These calculated values have been blurred a little, so none is exact.

Based on approximate HSE, the interfacial segregation energy relative to bulk Si0.75Ge0.25 for Sb in place of Ge or Si at the interface of Si0.75Ge0.25 on Si(110) (1.19×10¹⁴ per cm²) (remark: the alloy is an ordered stand-in) is estimated at -0.04 eV.
Approximate r²SCAN puts the interfacial segregation energy relative to bulk Al0.25Ga0.75As for substitutional Sc on the Al or Ga site at the Al0.25Ga0.75As/GaAs(001) heterointerface (1.56 × 10¹⁴ atoms per square centimeter) at 0.01 eV.
Q: What is the approximate r²SCAN interfacial segregation energy relative to bulk Si0.75Ge0.25 for Pb in place of Ge or Si at the interface of Si0.75Ge0.25 on Si(001) (0.84×10¹⁴ per cm²) (remark: the alloy is an ordered stand-in)? A: -0.04 eV.
In the approximate r²SCAN description of indium occupying Ge or Si lattice sites at the interface of Si0.75Ge0.25 on (110)-oriented silicon (0.6 × 10¹⁴ atoms per square centimeter) (remark: the alloy is an ordered stand-in), the interfacial segregation energy relative to bulk Si0.75Ge0.25 is about 0.05 eV.
At the approximate HSE level, the dopant segregation energy (interface minus Ge bulk) for Sn_Ge or Sn_Si at the Ge/Si(111) interface (1.95 × 10¹⁴ atoms per square centimeter) is about -0.1 eV.
Checked the approximate HSE dopant segregation energy (interface minus Ge bulk) for Sn_Ge or Sn_Si at the Ge/Si(111) interface (1.95 × 10¹⁴ atoms per square centimeter) and got -0.1 eV.
According to approximate r²SCAN, the interfacial segregation energy relative to bulk AlAs for substitutional Ge on the Al or Ga site at the AlAs/GaAs(001) heterointerface (0.78 × 10¹⁴ atoms per square centimeter) equals about 0.0 eV.
The approximate r²SCAN interfacial segregation energy relative to bulk GaAs for F_i at the Al0.25Ga0.75As/GaAs(001) heterointerface (0.78 × 10¹⁴ atoms per square centimeter) is -0.6 eV.
[approximate r²SCAN] The dopant segregation energy (interface minus Ge bulk) for the Ge/Si(110) heterojunction with O incorporated interstitially at the interface (1.59 × 10¹⁴ atoms per square centimeter) is -1.63 eV.
